The (011) face of orthorhombic SiO(SO4) (P2_12_12_1, #19) was studied in ML-DFT (r2SCAN), where its valence band maximum below the vacuum level equals 9.2 eV. Within ML-DFT (r2SCAN), the (001) face of tetragonal Ga4GeS4 (I-4, #82) is found to have a valence band maximum below the vacuum level of 5.8 eV. The (100) face of orthorhombic Ti2ON2 (Pnma, #62) was studied in ML-DFT (PBEsol), where its valence band maximum below the vacuum level equals 6.1 eV. The (101) face of orthorhombic As2S3 (Pnma, #62) was studied in ML-r2SCAN+rVV10, where its valence band maximum below the vacuum level equals 5.9 eV. The (001) surface of K4Hg3ZnIn2Ga2Te12 (C2/c) was studied in ML-DFT (r2SCAN), where its valence band maximum below the vacuum level equals 4.9 eV. The (112) face of orthorhombic AuF2 (Immm, #71) was studied in ML-r2SCAN+rVV10, where its valence band maximum below the vacuum level equals 7.4 eV. Within ML-DFT (r2SCAN), the (010) surface of Cd2BeTe3 (Cc) is found to have a valence band maximum below the vacuum level of 5.5 eV. The (001) face of triclinic Gd4Tl2B3H2N9 (P-1, #2) was studied in ML-r2SCAN+rVV10, where its valence band maximum below the vacuum level equals 4.3 eV. Within ML-DFT (r2SCAN), the (112) surface of AgBa2GaAs2F2 (P-4m2) is found to have a valence band maximum below the vacuum level of 3.7 eV. Within ML-DFT (r2SCAN), the (21-30) surface of YMg3N3 (P63/mmc) is found to have a valence band maximum below the vacuum level of 3.4 eV. The (10-1) face of monoclinic Ba9Ca3Ce2GeN12 (C2, #5) was studied in ML-DFT (r2SCAN), where its valence band maximum below the vacuum level equals 1.9 eV. The (10-11) surface of O6S16 (P63/m) was studied in ML-DFT (r2SCAN), where its valence band maximum below the vacuum level equals 6.2 eV. Within ML-r2SCAN+U+rVV10, the (311) surface of Ca2CuF6 (Cmce) is found to have a valence band maximum below the vacuum level of 7.6 eV. Within ML-r2SCAN+rVV10, the (010) surface of MgBe2Se3 (Cc) is found to have a valence band maximum below the vacuum level of 6.3 eV. The (151) face of orthorhombic RbNp3Cr2Cu3S9 (Cmcm, #63) was studied in ML-r2SCAN+rVV10, where its valence band maximum below the vacuum level equals 4.2 eV. Within ML-r2SCAN+rVV10, the (100) face of monoclinic (H3O)(HF)F (P2_1/c, #14) is found to have a valence band maximum below the vacuum level of 9.1 eV. Within ML-DFT (r2SCAN), the (11-20) face of rhombohedral AgBeGaO3 (R3m, #160) is found to have a valence band maximum below the vacuum level of 5.6 eV. Within ML-DFT (r2SCAN), the (0001) face of trigonal KHfIO6 (P312, #149) is found to have a valence band maximum below the vacuum level of 5.7 eV. Within ML-DFT (r2SCAN), the (001) face of orthorhombic RbK2YbV2O8 (P2_12_12_1, #19) is found to have a valence band maximum below the vacuum level of 4.9 eV. The (01-1) face of triclinic In6WO12 (P-1, #2) was studied in ML-DFT (r2SCAN), where its valence band maximum below the vacuum level equals 6.9 eV. The (11-20) face of rhombohedral AuGa3O6 (R3m, #160) was studied in ML-DFT (r2SCAN), where its valence band maximum below the vacuum level equals 6.8 eV. The (001) face of monoclinic AuIrS2 (P2/c, #13) was studied in ML-r2SCAN+rVV10, where its valence band maximum below the vacuum level equals 5.6 eV. The (10-2) face of monoclinic NaFeNbS3 (P2_1/m, #11) was studied in ML-DFT (r2SCAN), where its valence band maximum below the vacuum level equals 3.9 eV. The (0001) face of trigonal AlGaW3N6 (P321, #150) was studied in ML-DFT (r2SCAN), where its valence band maximum below the vacuum level equals 4.5 eV. The (114) face of orthorhombic Na2LiF3 (Immm, #71) was studied in ML-r2SCAN+rVV10, where its valence band maximum below the vacuum level equals 7.2 eV. The (110) face of tetragonal Ga2GeSe (I-42d, #122) was studied in ML-DFT (r2SCAN), where its valence band maximum below the vacuum level equals 5.1 eV. The (110) face of orthorhombic BeCN2 (Cmc2_1, #36) was studied in ML-DFT (r2SCAN), where its valence band maximum below the vacuum level equals 6.0 eV. Within ML-DFT (r2SCAN), the (001) surface of NaF (P4/nmm) is found to have a valence band maximum below the vacuum level of 7.0 eV. Within ML-DFT (r2SCAN), the (100) face of monoclinic Zn2Ti2GeSiO10 (C2, #5) is found to have a valence band maximum below the vacuum level of 7.2 eV. Within ML-r2SCAN+rVV10, the (110) face of tetragonal KInTe2 (I4/mcm, #140) is found to have a valence band maximum below the vacuum level of 3.6 eV. Within ML-r2SCAN+rVV10, the (001) face of monoclinic ScGa3O6 (P2/m, #10) is found to have a valence band maximum below the vacuum level of 7.6 eV. The (11-20) face of trigonal CdSnSeS (P3m1, #156) was studied in ML-r2SCAN+rVV10, where its valence band maximum below the vacuum level equals 5.3 eV.